Values estimated by a neural network for materials that may not exist (not simulated directly):

[ML-DFT (r2SCAN)] Bi₄Cl₃NbO₇ in Cm, neutral V_O, O-rich conditions: E_f = 3.77 eV
[ML-r²SCAN+D4] AgAl₄GeSb₃ in P-43m: predicted band gap = 0.07 eV
[ML-r²SCAN+rVV10 with HSE06 band edges] InSe monolayer contacted by HfSiS (remark: this method failed a lab check): barrier height ΦBn = 0.63 eV
[ML-DFT (r2SCAN)] Mg₅Ga₂/GaAs(100) stack: energy per unit interface area = 0.27 J/m²
[ML-DFT (PBEsol)] Fe₆In₅Sn in C2/m: bulk modulus B = 114 GPa
[ML-DFT (r2SCAN)] Al₂OSe₂(11-20) in R-3m: surface energy per unit area = 0.50 J/m²
[ML-r²SCAN+rVV10] NaCl-type KI(110) on cubic SiC₂N₄(110), fit 2 (remark: this method failed a lab check): work of separation W_sep = 0.34 J/m²
[ML-DFT (r2SCAN)] C₄Ge₂LaMn₃Ta₆ in P-4m2: bulk modulus B = 171 GPa
[an ML model of the study of adsorption in HSE06+D4 (starting from r²SCAN's structures)] VNi in Pm-3m, (110) surface: ΔE_ads(CO) at the HSE06-D4 level = -2.65 eV
[ML-r²SCAN+rVV10] Cd₃S₄Zn in P-43m, Cd_Zn + Zn_Cd antisite pair, charge: 0: antisite pair formation energy (nearby sites) = -0.07 eV
[ML-r²SCAN+U] Mg₂MnO₇Te in P-1, neutral V_Mn, Mn-rich conditions: E_f = 8.94 eV
[ML-DFT (r2SCAN)] MgTeP4 in C2221, (110) surface: surface energy per unit area = 0.40 J/m²
[ML-DFT (r2SCAN)] BaC₂O₆Sr(01-12) in R-3, from the bulk band edges: VBM depth below vacuum = 6.44 eV
[ML-DFT (r2SCAN)] Cr₁₀Ga₁₁Ir₂Ni₈Ti₅ in P-4m2: bulk modulus B = 153 GPa
[ML-DFT (r2SCAN)] amorphous Al41In35Se24 oxide (remark: a learned potential made the glass): static relative permittivity εr = 11.1
[an ML model of a learned potential] amorphous GeTe₂Se₇: mass per unit volume = 4.47 g/cm³
[ML-r²SCAN and HSE06] AcMo₂NaO₈ in I-4: static εr = 11.2
[ML-DFT (r2SCAN)] crystalline Ni3Ru on amorphous SiO2 (remark: a learned potential made the glass): work of adhesion Wad for rigid separation = 0.76 J/m²
[ML-r²SCAN+rVV10 with HSE06 band edges] Co(0001) on CaWO4(001) (scheelite structure): barrier height ΦBn = 1.36 eV
[ML-r²SCAN+rVV10] amorphous Zr₂₂.₂Y₉.₁Hf₅.₁O₅₄N₉.₅ (remark: a learned potential made the glass): formation energy E_f = -3.40 eV per atom
[ML-DFT (r2SCAN)] Ag₈AlKSc₆Sn₈ in P31m: shear modulus = 31.3 GPa
[ML-r²SCAN+rVV10] AsCs₉Te₃ in Pm-3m: shear modulus = 5.7 GPa
[ML-DFT (r2SCAN)] ScPO₄ (scandium phosphate) in I4₁/amd, (100) facet, from the bulk band edges: VBM depth below vacuum = 8.28 eV
[an ML model of a learned potential] amorphous La41As37Ta22 oxide: mass per unit volume = 5.69 g/cm³